Estimates from a network trained on simulations for materials that may not exist (not calculations)

When a-Te0.74Lu0.26O1.87 is calculated with ML-r2SCAN+rVV10 (remark: a learned potential made the glass), the ΔE_form is -1.71 eV per atom.
When a-Hf0.45Zr0.41Ta0.14O2.07 is calculated with ML-r2SCAN+rVV10 (remark: a learned potential made the glass), the ΔE_form is -3.60 eV per atom.
We ran ML-r2SCAN+rVV10 on a-In0.45Zn0.42Sn0.13O1.35 (remark: a learned potential made the glass) and found that its ΔE_form is -1.69 eV per atom.
We ran ML-r2SCAN+rVV10 on a-Hf0.72Sr0.22Ti0.06O1.78 (remark: a learned potential made the glass) and found that its ΔE_form is -3.66 eV per atom.
When a-TeBOxNy (Te:B = 53:47, O:N = 48:52) is calculated with ML-r2SCAN+rVV10 (remark: a learned potential made the glass), the ΔE_form is -0.99 eV per atom.
When Fe0.58Ni0.13Si0.29 metallic glass is calculated with ML-DFT (r2SCAN) (remark: a learned potential made the glass), the ΔE_form is -0.14 eV per atom.
We ran ML-DFT (r2SCAN) on Co0.73Ta0.18Zr0.04P0.05 metallic glass (remark: a learned potential made the glass) and found that its ΔE_form is -0.03 eV per atom.
When amorphous C41Si28Sr22Zr9 oxide is calculated with ML-r2SCAN+rVV10 (remark: a learned potential made the glass), the ΔE_form is -2.85 eV per atom.
We ran ML-DFT (r2SCAN) on amorphous Fe65P21Ba10Hf4 (remark: a learned potential made the glass) and found that its ΔE_form is -0.21 eV per atom.
When a-LaLuOxNy (La:Lu = 68:32, O:N = 50:50) is calculated with ML-r2SCAN+rVV10 (remark: a learned potential made the glass), the ΔE_form is -2.48 eV per atom.
When a-Ta0.59Si0.34Zr0.07O2.295 is calculated with ML-r2SCAN+rVV10 (remark: a learned potential made the glass), the ΔE_form is -3.03 eV per atom.
When Ta–Ni metallic glass (75 at.% Ta and 25 at.% Ni) is calculated with ML-DFT (r2SCAN) (remark: a learned potential made the glass), the ΔE_form is 0.04 eV per atom.
When a-SiAlZrOxNy (Si:Al:Zr = 87:10:3, O:N = 26:74) is calculated with ML-r2SCAN+rVV10 (remark: a learned potential made the glass), the ΔE_form is -1.55 eV per atom.
When Co0.43Ni0.32B0.25 metallic glass is calculated with ML-DFT (r2SCAN) (remark: a learned potential made the glass), the ΔE_form is -0.01 eV per atom.
We ran ML-r2SCAN+rVV10 on a-Hf0.51La0.42Sr0.07O1.72 (remark: a learned potential made the glass) and found that its ΔE_form is -3.74 eV per atom.
We ran ML-r2SCAN+rVV10 on a-Ga0.23Si0.16Sb0.61 (remark: a learned potential made the glass) and found that its ΔE_form is 0.09 eV per atom.
When a-Te0.43Al0.3Zn0.17In0.1O1.63 is calculated with ML-r2SCAN+rVV10 (remark: a learned potential made the glass), the ΔE_form is -1.85 eV per atom.
When amorphous Fe68Co8Si17B7 is calculated with ML-DFT (r2SCAN) (remark: a learned potential made the glass), the ΔE_form is -0.05 eV per atom.
We ran ML-r2SCAN+rVV10 on a-Al0.58Si0.34Zr0.08O1.71 (remark: a learned potential made the glass) and found that its ΔE_form is -3.14 eV per atom.
When a-Ti0.37La0.18N0.45 is calculated with ML-DFT (r2SCAN) (remark: a learned potential made the glass), the ΔE_form is -1.56 eV per atom.
When a-As0.11Te0.45Se0.44 is calculated with ML-r2SCAN+rVV10 (remark: a learned potential made the glass), the ΔE_form is 0.08 eV per atom.
When a-La0.1B0.26C0.64 is calculated with ML-DFT (r2SCAN) (remark: a learned potential made the glass), the ΔE_form is -0.09 eV per atom.
When a-H-Si-N-B (18 at.% Si, 9 at.% N and 9 at.% B, balance H, ρ = 1.956 g/cm³) is calculated with ML-r2SCAN+rVV10 (remark: a learned potential made the glass), the ΔE_form is -0.17 eV per atom.
When a-Nb0.49La0.43Ti0.08O2.03 is calculated with ML-r2SCAN+rVV10 (remark: a learned potential made the glass), the ΔE_form is -3.34 eV per atom.
When Zn0.73Ge0.12Sb0.15 metallic glass is calculated with ML-r2SCAN+rVV10 (remark: a learned potential made the glass), the ΔE_form is 0.15 eV per atom.
We ran ML-r2SCAN+rVV10 on a-Al0.61Hf0.27Ta0.12O1.755 (remark: a learned potential made the glass) and found that its ΔE_form is -3.34 eV per atom.
When a-Al0.38Sn0.37B0.25O1.685 is calculated with ML-r2SCAN+rVV10 (remark: a learned potential made the glass), the ΔE_form is -2.41 eV per atom.
When a-Al0.69Y0.19Hf0.12O1.56 is calculated with ML-r2SCAN+rVV10 (remark: a learned potential made the glass), the ΔE_form is -3.42 eV per atom.
When a-Ge0.25As0.24Sb0.21Te0.3 is calculated with ML-r2SCAN+rVV10 (remark: a learned potential made the glass), the ΔE_form is 0.09 eV per atom.
We ran ML-r2SCAN+rVV10 on amorphous Ge18Se40S42 (remark: a learned potential made the glass) and found that its ΔE_form is -0.09 eV per atom.
We ran ML-r2SCAN+rVV10 on a-Si–B (63 at.% Si and 37 at.% B, ρ = 2.394 g/cm³) (remark: a learned potential made the glass) and found that its ΔE_form is 0.31 eV per atom.
We ran ML-r2SCAN+rVV10 on a-Ge0.25Si0.1Se0.51S0.14 (remark: a learned potential made the glass) and found that its ΔE_form is -0.28 eV per atom.